These calculated values have been blurred a little, so none is exact

We ran approximate DFT (r2SCAN) on Sb migration by the vacancy mechanism in Si (Fd-3m) (diamond-cubic, on Si's site, paired with a vacancy of Si, charge +1) and found that its three-dimensional migration energy is 1.04 eV.